Estimates for ideal, clean interfaces

With surrogate r2SCAN+rVV10, we obtain for the cubic Cu3Au(100)/β-MoTe2(001) interface a work of separation per unit area of 1.35 J/m².

With surrogate r2SCAN+rVV10, we obtain for Fm-3m Ac(100) on Pm-3n W(100) a work of separation per unit area of 3.17 J/m².

Calculations on the tetragonal Ta2B(211)/tetragonal BaNb4O6(100) interface with surrogate r2SCAN+rVV10 yield a work of separation per unit area of 3.34 J/m².

With surrogate r2SCAN+rVV10, we obtain for the hexagonal LaCu2(0001)/rhombohedral NiS(10-11) interface a work of separation per unit area of 3.28 J/m².

With surrogate r2SCAN+rVV10, we obtain for the orthorhombic Ta5B6(010)/cubic Co2MnSi(111) interface a work of separation per unit area of 5.46 J/m².

Calculations on the tetragonal SrWO4(001)/hexagonal ZnO(11-20) interface with surrogate r2SCAN+rVV10 yield a work of separation per unit area of 1.32 J/m².

Calculations on Fm-3m TaN(100) on Pnnm OsSb2(101) with surrogate r2SCAN+rVV10 (remark: this method failed a lab check: work of separation) yield a work of separation per unit area of 2.28 J/m².

Calculations on the WC-type ZrTe(10-11)/t-ZrO2(001) interface with surrogate r2SCAN+rVV10 (remark: this method failed a lab check: work of separation) yield a work of separation per unit area of 1.53 J/m².

Calculations on the cubic HfO2(110)/hexagonal AlN(11-20) interface with surrogate r2SCAN+rVV10 yield a work of separation per unit area of 2.24 J/m².

With surrogate r2SCAN+rVV10, we obtain for the tetragonal FeGa3(101)/cubic YNiBi(110) interface a work of separation per unit area of 2.27 J/m².

With surrogate r2SCAN+rVV10, we obtain for the B2 PrHg(110)/tetragonal NbAs(001) interface a work of separation per unit area of 2.79 J/m².

With surrogate r2SCAN+rVV10, we obtain for the cubic Tl2PtCl6(100)/orthorhombic Ba2ZnAs2(010) interface a work of separation per unit area of 0.57 J/m².